Read every value below as a machine-learned estimate of what the stated method would give, not as a calculation or measurement. Some random noise has been added.

Based on surrogate HSE06, the binding energy (positive if they attract) (between neutral defects) for the (Fᵢ + F_S) complex in cubic ZnS is estimated at 3.94 eV.
Entry for the complex formed by interstitial H and a Sc dopant on an Al site in AlN: surrogate HSE06 pairing energy (energy cost of separating the pair) for neutral defects = 1.00 eV.
Density functional theory with surrogate HSE06 puts the complex binding energy (energy released on pairing) for neutral defects for the selenium–manganese complex (Se_As–Mn_Ga) in GaAs at 0.3 eV.
System: a zirconium–nitrogen defect pair (Zr_Al–N_i) in theta-Al2O3; functional: surrogate HSE06; binding energy (positive if they attract) (between neutral defects): 4.6 eV.
Here the pair binding energy for neutral defects (positive means attraction) for the lithium-zinc pair (Li_{i}–Zn_{i}) in rhombohedral LaAlO3 is given by surrogate HSE06 as 0.4 eV.
If surrogate HSE06 is used for Pt at an interstitial site adjacent to a Mo substitutional on Si in hafnium(IV) silicate (HfSiO₄) (I4₁/amd), the resulting binding energy of the complex for neutral pair from neutral constituents (energy cost of separating the pair) is 5.6 eV.
The Eb (neutral defects, > 0 is attractive) obtained with surrogate HSE06 for Cl on As's site next to interstitial Co in zinc-blende GaAs (F-43m) is 0.2 eV.
